At the ML-r²SCAN with HSE06's shift level, a-CaO–HfO<sub>2</sub> (72 mol% CaO, 28 mol% HfO<sub>2</sub>) (remark: a learned potential made the glass; this method failed a lab check) shows a predicted Tauc gap of 5.05 eV. At the ML-r²SCAN with HSE06's shift level, a-Al<sub>0.85</sub>Zr<sub>0.1</sub>B<sub>0.05</sub>O<sub>1.21</sub>N<sub>0.23</sub> (remark: a learned potential made the glass; this method failed a lab check) shows a predicted Tauc gap of 4.75 eV. At the ML-r²SCAN with HSE06's shift level, a-TeO<sub>2</sub>-GeO<sub>2</sub>-Nb<sub>2</sub>O<sub>5</sub>-Bi<sub>2</sub>O<sub>3</sub> (molar ratio 82.7:12.6:2.6:2.1) (remark: a learned potential made the glass; this method failed a lab check) shows a predicted Tauc gap of 3.64 eV. At the ML-r²SCAN with HSE06's shift level, a-Ge<sub>50</sub>Hf<sub>50</sub> (remark: a learned potential made the glass; this method failed a lab check) shows a predicted Tauc gap of 2.40 eV. At the ML-r²SCAN with HSE06's shift level, a-Te<sub>67</sub>Se<sub>27</sub>Si<sub>6</sub> (remark: a learned potential made the glass; this method failed a lab check) shows a predicted Tauc gap of 0.65 eV. At the ML-r²SCAN with HSE06's shift level, a-S<sub>38</sub>Se<sub>24</sub>Ga<sub>21</sub>Ca<sub>17</sub> (remark: a learned potential made the glass; this method failed a lab check) shows a predicted Tauc gap of 2.55 eV. At the ML-r²SCAN with HSE06's shift level, a-Ge<sub>38</sub>Se<sub>23</sub>S<sub>20</sub>As<sub>19</sub> (remark: a learned potential made the glass; this method failed a lab check) shows a predicted Tauc gap of 1.04 eV. According to ML-r²SCAN with HSE06's shift, a-Al<sub>2</sub>O<sub>3</sub>–HfO<sub>2</sub>–SrO–ZrO<sub>2</sub> (33.3 mol% Al<sub>2</sub>O<sub>3</sub>, 30.7 mol% HfO<sub>2</sub>, 20 mol% SrO, 16 mol% ZrO<sub>2</sub>) (remark: a learned potential made the glass; this method failed a lab check) has a predicted Tauc gap of 5.65 eV. At the ML-r²SCAN with HSE06's shift level, a-TiO<sub>2</sub>-ZrO<sub>2</sub>-SiO<sub>2</sub> (molar ratio 85:8:7) (remark: a learned potential made the glass; this method failed a lab check) shows a predicted Tauc gap of 4.06 eV. At the ML-r²SCAN with HSE06's shift level, a-Ag<sub>37</sub>S<sub>35</sub>Te<sub>24</sub>Sb<sub>4</sub> (remark: a learned potential made the glass; this method failed a lab check) shows a predicted Tauc gap of 0.79 eV. At the ML-r²SCAN with HSE06's shift level, a-La<sub>2</sub>O<sub>3</sub>-Nb<sub>2</sub>O<sub>5</sub> (molar ratio 96:4) (remark: a learned potential made the glass; this method failed a lab check) shows a predicted Tauc gap of 4.71 eV. At the ML-r²SCAN with HSE06's shift level, amorphous Ga54Hf43K3 oxide (remark: a learned potential made the glass; this method failed a lab check) shows a predicted Tauc gap of 4.63 eV. At the ML-r²SCAN with HSE06's shift level, amorphous Cr66Al34 oxide (remark: a learned potential made the glass; this method failed a lab check) shows a predicted Tauc gap of 3.84 eV. At the ML-r²SCAN with HSE06's shift level, a-B<sub>2</sub>O<sub>3</sub>–SiO<sub>2</sub>–Al<sub>2</sub>O<sub>3</sub> (28.7 mol% B<sub>2</sub>O<sub>3</sub>, 52.9 mol% SiO<sub>2</sub>, 18.4 mol% Al<sub>2</sub>O<sub>3</sub>) (remark: a learned potential made the glass; this method failed a lab check) shows a predicted Tauc gap of 7.20 eV. According to ML-r²SCAN with HSE06's shift, a-Nb<sub>37</sub>S<sub>37</sub>Si<sub>15</sub>Te<sub>11</sub> (remark: a learned potential made the glass; this method failed a lab check) has a predicted Tauc gap of 1.92 eV. According to ML-r²SCAN with HSE06's shift, a-CaO–SiO<sub>2</sub>–B<sub>2</sub>O<sub>3</sub> (60.2 mol% CaO, 32.3 mol% SiO<sub>2</sub>, 7.5 mol% B<sub>2</sub>O<sub>3</sub>) (remark: a learned potential made the glass; this method failed a lab check) has a predicted Tauc gap of 6.07 eV. At the ML-r²SCAN with HSE06's shift level, a-B<sub>0.84</sub>La<sub>0.1</sub>Y<sub>0.06</sub>O<sub>0.88</sub>N<sub>0.41</sub> (remark: a learned potential made the glass; this method failed a lab check) shows a predicted Tauc gap of 5.05 eV. At the ML-r²SCAN with HSE06's shift level, amorphous Zr50Ta50 oxide (remark: a learned potential made the glass; this method failed a lab check) shows a predicted Tauc gap of 4.79 eV. At the ML-r²SCAN with HSE06's shift level, amorphous Si50B32Fe18 oxide (remark: a learned potential made the glass; this method failed a lab check) shows a predicted Tauc gap of 5.15 eV. At the ML-r²SCAN with HSE06's shift level, a-SnO<sub>2</sub>–Al<sub>2</sub>O<sub>3</sub>–Nb<sub>2</sub>O<sub>5</sub> (59.2 mol% SnO<sub>2</sub>, 26.8 mol% Al<sub>2</sub>O<sub>3</sub>, 14.1 mol% Nb<sub>2</sub>O<sub>5</sub>) (remark: a learned potential made the glass; this method failed a lab check) shows a predicted Tauc gap of 3.84 eV. According to ML-r²SCAN with HSE06's shift, a-B<sub>2</sub>O<sub>3</sub>–K<sub>2</sub>O (51 mol% B<sub>2</sub>O<sub>3</sub>, 49 mol% K<sub>2</sub>O) (remark: a learned potential made the glass; this method failed a lab check) has a predicted Tauc gap of 5.70 eV. At the ML-r²SCAN with HSE06's shift level, a-Al<sub>0.62</sub>Si<sub>0.2</sub>Sc<sub>0.18</sub>O<sub>0.64</sub>N<sub>0.64</sub> (remark: a learned potential made the glass; this method failed a lab check) shows a predicted Tauc gap of 4.37 eV. At the ML-r²SCAN with HSE06's shift level, amorphous P65In21Fe9W5 oxide (remark: a learned potential made the glass; this method failed a lab check) shows a predicted Tauc gap of 4.57 eV. According to ML-r²SCAN with HSE06's shift, a-SnO<sub>2</sub>-TiO<sub>2</sub> (molar ratio 76:24) (remark: a learned potential made the glass; this method failed a lab check) has a predicted Tauc gap of 3.13 eV.